{"compound": "ScCu2Ga–BP(110) interface", "method": "ML-r2SCAN", "interface energy [J/m²]": 0.88}
{"compound": "GeO5W(001)", "space_group": "Cc", "system": "from the bulk band edges", "method": "ML-HSE06", "ionization energy [eV]": 9.96}
{"compound": "C8H4Cl2O2", "space_group": "P21/c", "method": "ML-r2SCAN+rVV10", "energy of formation [eV/atom]": -0.23}
{"compound": "V(110) on TiSi2(111) (C54 structure)", "method": "ML-r2SCAN+rVV10", "remark": "this method failed a lab check", "work of separation [J/m²]": 4.35}
{"compound": "AlInO3(320)", "space_group": "Pna21", "method": "ML-r2SCAN", "ionization energy [eV]": 6.51}
{"compound": "La5RuSi2", "space_group": "I4/mcm", "method": "ML-r2SCAN", "energy of formation [eV/atom]": -0.52}
{"compound": "HfBeP", "space_group": "Pnma", "system": "(112) surface", "method": "ML-r2SCAN", "work function [eV]": 3.97}
{"compound": "Li2GeO3", "space_group": "P212121", "system": "Li and Ge on each other's sites, charge: 0", "method": "ML-r2SCAN", "energy to exchange two nearby atoms [eV]": 2.73}
{"compound": "lead metatantalate", "space_group": "Pm", "method": "ML-r2SCAN", "electronic permittivity": 5.22}
{"compound": "Al0.125Ga0.875As0.8125P0.1875/GaAsP (37.5% P) interface, coherently strained to (001)-oriented InP", "method": "ML-HSE06 with spin–orbit coupling", "remark": "this method failed a lab check", "hole barrier from the first layer into the second [eV]": -0.03}
{"compound": "CdGa4MnS8", "space_group": "P-4", "method": "ML-r2SCAN+rVV10", "bulk modulus [GPa]": 46.6}
{"compound": "bilayer of Ta2Te3O10", "method": "ML-r2SCAN+rVV10", "remark": "this method failed a lab check", "work of separation [J/m²]": 0.524}
{"compound": "amorphous Co67Si33 oxide", "method": "ML-r2SCAN", "remark": "a learned potential made the glass", "static dielectric constant": 8.9}
{"compound": "amorphous Ga25As12Ge15Se48", "method": "ML-r2SCAN with HSE06's shift", "remark": "a learned potential made the glass; this method failed a lab check", "estimated Tauc gap [eV]": 1.30}
{"compound": "N4ScTi3(0001)", "space_group": "P-3m1", "method": "ML-r2SCAN", "work function [eV]": 4.32}
{"compound": "rhombohedral Ga2O3(0001) grown on orthorhombic FeAl3Si2(001)", "method": "ML-r2SCAN+rVV10", "remark": "this method failed a lab check", "work of separation [J/m²]": 2.64}